Estimated by a model fitted to DFT

Compound & Space group & System & Functional & Remark & Result \\
\hline
α-quartz silicon(IV) oxide & P3₂21 & arsenic–lithium complex (As_O–Li_Si) & surrogate hybrid DFT (HSE06) & shallow levels aren't counted & (2-/-) defect level above the top of the valence band 5.59 eV \\
α-aluminium oxide & - & arsenic–beryllium complex (As_O–Be_Al) & surrogate hybrid DFT (HSE06) & - & Eb (As_O⁻ + Be_Al⁻ -> (As_O–Be_Al)²⁻, isolated defects minus complex) -0.06 eV \\
monoclinic hafnium dioxide & P2₁/c & iodine–indium complex (I_O–In_Hf) & surrogate hybrid DFT (HSE06) & - & Eb (I_O⁻ + In_Hf⁻ -> (I_O–In_Hf)²⁻, isolated defects minus complex) 0.71 eV \\
ZnO (zinc monoxide) & - & carbon–vacancy complex (C_O–Vac_Zn) & ML-hybrid DFT (HSE06) & - & Eb (C_O²⁺ + Vac_Zn⁺ -> (C_O–Vac_Zn)³⁺, isolated defects minus complex) 5.97 eV \\
Ge (germanium) & - & silver–antimony complex (Ag_Ge–Sb_Ge) & surrogate hybrid DFT (HSE06) & - & Eb (neutral defects, isolated defects minus complex) 1.14 eV \\
GaN (gallium mononitride) & - & arsenic–sodium complex (As_Ga–Na_Ga) & ML-predicted hybrid DFT (HSE06) & - & Eb (Fermi level in the middle of the gap, isolated defects minus complex) 2.1 eV \\
InGaZnO₄ (indium gallium zinc oxide) & P2/m & tin–vacancy complex (Sn_Zn–Vac_O), ordered mixed crystal & ML-predicted hybrid DFT (HSE06) & shallow levels aren't counted & (2+/4+) defect level above the top of the valence band 1.11 eV \\
beta-gallia & C2/m & tellurium–nickel complex (Te_O–Niᵢ) & estimated hybrid DFT (HSE06) & shallow levels aren't counted & (+/2+) defect level above the top of the valence band 2.58 eV \\
4H-carborundum & P6₃mc & aluminum–chlorine complex (Al_Si–Cl_C) & surrogate hybrid DFT (HSE06) & - & Eb (Al_Si⁻ + Cl_C²⁺ -> (Al_Si–Cl_C)⁺, isolated defects minus complex) 1.66 eV \\
Si (elemental silicon) & - & diffusion of interstitial manganese, q = +2 & ML-estimated hybrid DFT (HSE06) & - & migration barrier 0.73 eV \\
bixbyite In2O3 & Ia-3 & B on In's site next to interstitial K & ML-estimated hybrid DFT (HSE06) & - & Eb (neutral defects, isolated defects minus complex) 0.54 eV \\